Machine-learning estimates, not calculations

## Mo$_{3}$Ga(100) on GaGeTe(0001)
ML-predicted r²SCAN+rVV10 results
remark: this method failed a lab check: work of separation
interfacial work of separation: 1.73 J m⁻²

## hexagonal CdS(10$\bar{1}$0) on CuInO$_{2}$(01$\bar{1}$2)
ML-predicted r²SCAN+rVV10 results
interfacial work of separation: 0.67 J m⁻²

## Fd-3m TiW(100) [bcc (100)] on Fd-3m MgRh2O4(110)
ML-predicted r²SCAN+rVV10 results
remark: this method failed a lab check: work of separation
interfacial work of separation: 5.44 J m⁻²

## LaPt$_{2}$(111) on Ti$_{3}$Al(0001)
ML-predicted r²SCAN+rVV10 results
interfacial work of separation: 3.39 J m⁻²

## LaGa$_{2}$(0001) on YGa$_{2}$(11$\bar{2}$0)
ML-predicted r²SCAN+rVV10 results
interfacial work of separation: 2.78 J m⁻²

## I4/mcm Ta2Ni(110) on P63mc KSnAs(10-10)
ML-predicted r²SCAN+rVV10 results
remark: this method failed a lab check: work of separation
interfacial work of separation: 2.54 J m⁻²

## Pd$_{4}$S(100) on TiAl$_{3}$(112)
ML-predicted r²SCAN+rVV10 results
interfacial work of separation: 4.45 J m⁻²

## Pt(110) on CsPbCl$_{3}$(100)
ML-predicted r²SCAN+rVV10 results
remark: this method failed a lab check: work of separation
interfacial work of separation: 1.2 J m⁻²

## hexagonal Co(10$\bar{1}$0) on Pd$_{20}$Te$_{7}$(01$\bar{1}$2)
ML-predicted r²SCAN+rVV10 results
interfacial work of separation: 2.72 J m⁻²

## BaMoO$_{4}$(001) on BeTe(110)
ML-predicted r²SCAN+rVV10 results
interfacial work of separation: 0.63 J m⁻²

## TiAl$_{3}$(001) on Be(10$\bar{1}$1)
ML-predicted r²SCAN+rVV10 results
interfacial work of separation: 3.32 J m⁻²

## C-type Pr$_{2}$O$_{3}$(100) on SiO$_{2}$(001) [I$\bar{4}$2d]
ML-predicted r²SCAN+rVV10 results
interfacial work of separation: 2.28 J m⁻²

## VB$_{2}$(10$\bar{1}$1) on FePt(100)
ML-predicted r²SCAN+rVV10 results
interfacial work of separation: 4.42 J m⁻²

## Li$_{2}$CeN$_{2}$(0001) on Rb$_{2}$TeCl$_{6}$(111)
ML-predicted r²SCAN+rVV10 results
interfacial work of separation: 0.81 J m⁻²

## P4/mmm TiAl(001) on P6/mmm YCu5(11-21)
ML-predicted r²SCAN+rVV10 results
interfacial work of separation: 3.48 J m⁻²

## CuPd(110) bonded to TiO2-terminated SrTiO$_{3}$(001) (cubic perovskite type)
ML-predicted r²SCAN+rVV10 results
remark: this method failed a lab check: a work of adhesion's change between two substrates
interfacial work of separation: 1.33 J m⁻²

## ZnSe(110) on AgCd$_{2}$GaS$_{4}$(100)
ML-predicted r²SCAN+rVV10 results
interfacial work of separation: 0.38 J m⁻²

## Mo$_{5}$Si$_{3}$(110) on BiNbO$_{4}$(110)
ML-predicted r²SCAN+rVV10 results
remark: this method failed a lab check: work of separation
interfacial work of separation: 2.44 J m⁻²

## Al(100) on CsF(100)
ML-predicted r²SCAN+rVV10 results
remark: this method failed a lab check: work of separation
interfacial work of separation: 0.25 J m⁻²

## Pt$_{5}$Se$_{4}$(001) on InS(010)
ML-predicted r²SCAN+rVV10 results
remark: this method failed a lab check: work of separation
interfacial work of separation: 0.68 J m⁻²

## Sc$_{3}$InN(110) on KYS$_{2}$(10$\bar{1}$4)
ML-predicted r²SCAN+rVV10 results
remark: this method failed a lab check: work of separation
interfacial work of separation: 1.1 J m⁻²

## Fd-3m LiGa(111) on P-6m2 MoP(0001)
ML-predicted r²SCAN+rVV10 results
interfacial work of separation: 2.51 J m⁻²

## Mg(0001) on Fe$_{4}$N(110)
ML-predicted r²SCAN+rVV10 results
interfacial work of separation: 1.99 J m⁻²

## Nb(100) on SrPd$_{5}$(10$\bar{1}$0)
ML-predicted r²SCAN+rVV10 results
interfacial work of separation: 5.03 J m⁻²